Surrogate-model predictions

[ML-predicted DFT-HSE06] rutile TiO2, diffusion of interstitial vanadium, +2 charge state: migration barrier = 1.39 eV
[estimated DFT-HSE06] bulk 2H-WS2, diffusion of interstitial Pd, +2 charge state: migration barrier = 0.95 eV
[ML-DFT-r2SCAN] SiC in P63mc, Ru migration by the vacancy mechanism, 4H, on Si's site, paired with a vacancy of Si, charge +1: migration barrier = 5.07 eV
[estimated DFT-r2SCAN] diamond-cubic Si, diffusion of interstitial Cr, +2 charge state: migration barrier = 0.87 eV
[surrogate DFT-r2SCAN] wurtzite GaN, migration of the Mn_Ga–V_Ga pair, -2 charge state: migration barrier = 2.35 eV
[ML-estimated DFT-r2SCAN] tetragonal ZrO2, migration of the Sn_Zr–V_Zr pair, -4 charge state: migration barrier = 3.13 eV
[ML-DFT-r2SCAN] rock-salt MgO, diffusion of interstitial Y, +1 charge state: migration barrier = 1.28 eV
[surrogate DFT-HSE06] Ge in Fd-3m, Ni migration by the interstitial mechanism, diamond-cubic, charge +1: migration barrier = 0.2 eV
[surrogate DFT-r2SCAN] zinc-blende ZnTe, diffusion of interstitial Fe, +1 charge state: migration barrier = 0.39 eV
[ML-predicted DFT-r2SCAN] monoclinic HfO2, diffusion of interstitial N, -3 charge state: migration barrier = 2.29 eV
[estimated DFT-r2SCAN] rock-salt TiC, migration of the Zn_Ti–V_Ti pair: migration barrier = 4.91 eV
[estimated DFT-HSE06] Y3Al5O12 in Ia-3d, Br migration by the vacancy mechanism, garnet, on O's site, paired with a vacancy of O, charge +1: migration barrier = 3.38 eV